Estimates, from a fitted model

# ML-estimated enthalpy of formation [eV/atom]; ML-estimated Debye temperature Θ_D [kelvin]
Al3AgBa = -0.31 318
HfCl2 = -1.79 236
KCoS2O8 = -1.68 386
KTa0.3Nb0.7S3 = -1.24 242
KW2S2Cl9 = -1.07 145
Hg2BBr5 = -0.63 101
Na2HfO4 = -2.54 393
tetragonal Ni2Ge2Au (No. 139) = -0.22 275
Si2Rh = -0.50 391
Gd2Te2O7 = -2.46 316
monoclinic ErHWO5 (No. 14) = -2.59 362
AlNiSiO4F = -2.87 722
Mn2.91Zn0.09Sb1.95 = -0.17 237
ICl5 = -0.32 141
Sn2CeO6 = -2.53 454
NiGa2 = -0.34 341
Mn3Bi2 = -0.03 166
Ba2SO5 = -2.69 295
O9Ru3W = -1.38 505
BaIr0.8Zr0.2O3 = -2.23 312
PdHg2K2Cl8 = -1.24 144
BSe = -0.39 341
TiSiNi2 = -0.66 373
SrS4C4 = -0.27 234